Surrogate-model predictions for real and hypothetical materials (not calculations).

Calculations on the (01-18) surface plane of ordered Al<sub>0.8</sub>Ga<sub>0.2</sub> [R-3m, rhombohedral] with ML-DFT-r2SCAN yield a surface energy of 0.82 J/m².
Calculations on the (01-18) surface plane of Th<sub>4</sub>SrSe<sub>3</sub> [R-3m, rhombohedral] with ML-DFT-r2SCAN yield a surface energy of 0.71 J/m².
Calculations on the (001) surface of LaRhIrAl2 [I-4m2] with ML-DFT-PBEsol yield a surface energy of 1.37 J/m².
With ML-DFT-r2SCAN, we obtain for the (010) surface plane of Ca<sub>3</sub>MnBe<sub>3</sub>B<sub>3</sub>C<sub>7</sub>N<sub>9</sub> [P-1, triclinic] a surface energy of 0.79 J/m².
Calculations on the (001) surface plane of Sr<sub>8</sub>Zr<sub>7</sub>TiN<sub>16</sub> [Pmmn, orthorhombic] with ML-DFT-r2SCAN yield a surface energy of 0.80 J/m².
With ML-r2SCAN+U, we obtain for the (01-12) surface of La8Ti5Tc3O28 [R-3m] a surface energy of 1.32 J/m².
Calculations on the (120) surface plane of PbNb<sub>2</sub>O<sub>4</sub> [Pnnm, orthorhombic] with ML-DFT-r2SCAN yield a surface energy of 0.96 J/m².
With ML-DFT-r2SCAN, we obtain for the (10-1) surface plane of PrNiCu<sub>2</sub> [P2<sub>1</sub>/m, monoclinic] a surface energy of 1.26 J/m².
Calculations on the (010) surface plane of Na<sub>3</sub>TaOS<sub>3</sub> [Cmc2<sub>1</sub>, orthorhombic] with ML-DFT-r2SCAN yield a surface energy of 0.26 J/m².
Calculations on the (20-1) surface plane of La<sub>3</sub>IrPt [C2/m, monoclinic] with ML-DFT-r2SCAN yield a surface energy of 0.66 J/m².
With ML-r2SCAN+rVV10, we obtain for the (120) surface plane of Zr<sub>3</sub>AlC [Pnma, orthorhombic] a surface energy of 2.26 J/m².
Calculations on the (01-12) surface plane of CdZnTeSe [R3m, rhombohedral] with ML-DFT-r2SCAN yield a surface energy of 0.35 J/m².
With ML-r2SCAN+rVV10, we obtain for the (01-18) surface plane of NaCdBiSe<sub>3</sub> [R3m, rhombohedral] a surface energy of 0.48 J/m².
With ML-DFT-r2SCAN, we obtain for the (011) surface plane of ZrNb<sub>3</sub>Ru<sub>4</sub> [Pmmm, orthorhombic] a surface energy of 2.24 J/m².
With ML-DFT-r2SCAN, we obtain for the (100) surface plane of Ti<sub>2</sub>CN [P4/mmm, tetragonal] a surface energy of 2.17 J/m².
With ML-r2SCAN+rVV10, we obtain for the (011) surface plane of Sc<sub>2</sub>Ge<sub>2</sub>O<sub>7</sub> [P2<sub>1</sub>/m, monoclinic] a surface energy of 1.19 J/m².
With ML-DFT-r2SCAN, we obtain for the (103) surface of RbAgAl3 [I4mm] a surface energy of 0.56 J/m².
Calculations on the (010) surface plane of NbInSn [P2<sub>1</sub>/c, monoclinic] with ML-DFT-r2SCAN yield a surface energy of 1.08 J/m².
With ML-r2SCAN+rVV10, we obtain for the (010) surface plane of AgInSe<sub>2</sub> [Pmn2<sub>1</sub>, orthorhombic] a surface energy of 0.36 J/m².
With ML-r2SCAN+rVV10, we obtain for the (100) surface plane of SrCu<sub>3</sub>S<sub>4</sub> [Pm-3m, cubic] a surface energy of 0.54 J/m².
With ML-DFT-r2SCAN, we obtain for the (11-1) surface plane of CoVO<sub>2</sub> [P-1, triclinic] a surface energy of 1.18 J/m².
With ML-DFT-r2SCAN, we obtain for the (112) surface plane of Ti<sub>8</sub>Sn<sub>3</sub>GeN<sub>4</sub> [P4/nmm, tetragonal] a surface energy of 1.24 J/m².
With ML-r2SCAN+rVV10, we obtain for the (110) surface plane of ZrPt<sub>2</sub>Sn<sub>3</sub> [P-4m2, tetragonal] a surface energy of 1.40 J/m².
Calculations on the (110) surface plane of CsGaTi<sub>4</sub>O<sub>10</sub> [I4/m, tetragonal] with ML-DFT-r2SCAN yield a surface energy of 0.69 J/m².